At the ML-r2SCAN meta-GGA level, Sr$_4$OF$_6$ [P4$_2$/nmc] (evaluated at temperature T = 300 K) shows a 4ph percentage of the scattering rate of heat-carrying modes of 4.96. At the ML-r²SCAN+rVV10 level, K$_3$Y$_5$AgTe$_8$S$_2$ [P$\bar{4}$2$_1$m] (evaluated at temperature T = 300 K) shows a 4ph percentage of the scattering rate of heat-carrying modes of 11.4. At the ML-r2SCAN meta-GGA level, Ga8FeHgTe3S3 [Pmmn] (at 300 K) shows a 4ph percentage of the scattering rate of heat-carrying modes of 13.1. According to ML-r²SCAN+rVV10, Hf$_3$H$_4$IN$_4$Cl$_3$ [C2/c] (evaluated at temperature T = 300 K) has a 4ph percentage of the scattering rate of heat-carrying modes of 14.1. According to ML-r²SCAN+rVV10, niobium ruthenium sulfide (Nb$_2$RuS$_6$) [Cm] (evaluated at temperature T = 300 K) has a 4ph percentage of the scattering rate of heat-carrying modes of 2.62. According to ML-r²SCAN+rVV10, magnesium cadmium phosphide (MgCdP$_4$) [F222] (evaluated at temperature T = 300 K) has a 4ph percentage of the scattering rate of heat-carrying modes of 8.8. According to ML-r2SCAN meta-GGA, Sb(CN$_2$)F [Cmcm] (evaluated at temperature T = 300 K) has a 4ph percentage of the scattering rate of heat-carrying modes of 26.9. At the ML-r2SCAN meta-GGA level, Y(SnN$_2$)F [P2$_1$/m] (evaluated at temperature T = 300 K) shows a 4ph percentage of the scattering rate of heat-carrying modes of 6.8. At the ML-r2SCAN meta-GGA level, Zn$_4$Te$_3$Ir$_4$SeS$_{24}$ [P2$_1$] (evaluated at temperature T = 300 K) shows a 4ph percentage of the scattering rate of heat-carrying modes of 6.2. At the ML-r2SCAN meta-GGA level, zirconium neodymium platinum oxide (ZrNd$_2$PtO$_6$) [P2$_1$/c] (evaluated at temperature T = 300 K) shows a 4ph percentage of the scattering rate of heat-carrying modes of 7.8. At the ML-r²SCAN+rVV10 level, Ba3SnP4S15 [Pmmn] (at 300 K) shows a 4ph percentage of the scattering rate of heat-carrying modes of 12.3. According to ML-r²SCAN+rVV10, CdB$_2$SiP$_4$ [I$\bar{4}$2m] (evaluated at temperature T = 300 K) has a 4ph percentage of the scattering rate of heat-carrying modes of 4.12. At the ML-r2SCAN meta-GGA level, calcium beryllium tungsten nitride (CaBe$_2$WN$_4$) [Pmn2$_1$] (evaluated at temperature T = 300 K) shows a 4ph percentage of the scattering rate of heat-carrying modes of 3.25. According to ML-r2SCAN meta-GGA, LaScAlCoO$_6$ [P4/n] (evaluated at temperature T = 300 K) has a 4ph percentage of the scattering rate of heat-carrying modes of 4.66. According to ML-r2SCAN meta-GGA, Ga2TiO5 [P3c1] (at 300 K) has a 4ph percentage of the scattering rate of heat-carrying modes of 13.7. At the ML-r²SCAN+rVV10 level, Ge$_2$S$_3$ [P2$_1$/m] (evaluated at temperature T = 300 K) shows a 4ph percentage of the scattering rate of heat-carrying modes of 7.4.